According to ML-r2SCAN+rVV10, K(110) on Sc2Si2O7(111) (thortveitite structure) (remark: this method failed a lab check) has a work of separation of 0.50 J/m².
At the ML-r2SCAN+rVV10 level, Pd(001) bonded to Ni₂B(101) (remark: this method failed a lab check) shows a work of separation of 4.10 J/m².
According to ML-r2SCAN+rVV10, Nb(110) bonded to MgB₂(101̄1) (remark: this method failed a lab check) has a work of separation of 3.61 J/m².
According to ML-r2SCAN+rVV10, Au(111) bonded to Ca-terminated CaZrO₃(010) (remark: this method failed a lab check) has a work of separation of 0.86 J/m².
According to ML-r2SCAN+rVV10, W(110) bonded to BeO(101̄0) (remark: this method failed a lab check) has a work of separation of 1.09 J/m².
At the ML-r2SCAN+rVV10 level, Pd(111) on Mo2N(101) (anti-anatase structure) (remark: this method failed a lab check) shows a work of separation of 3.55 J/m².
According to ML-r2SCAN+rVV10, CoAl(110) bonded to brookite-type TiO₂(001) (remark: this method failed a lab check) has a work of separation of 1.39 J/m².
At the ML-r2SCAN+rVV10 level, Re(0001) bonded to VSi-terminated V₃Si(001) (remark: this method failed a lab check) shows a work of separation of 4.98 J/m².
According to ML-r2SCAN+rVV10, Ni(111) bonded to LaScO₃(001) (remark: this method failed a lab check) has a work of separation of 1.61 J/m².
According to ML-r2SCAN+rVV10, Ag(001) on SnO2(101) (rutile structure) (remark: this method failed a lab check) has a work of separation of 1.35 J/m².
According to ML-r2SCAN+rVV10, Ru(0001) bonded to Ti₂N(111) (remark: this method failed a lab check) has a work of separation of 4.12 J/m².
According to ML-r2SCAN+rVV10, Os(0001) bonded to CaMoO₄(001) (remark: this method failed a lab check) has a work of separation of 1.00 J/m².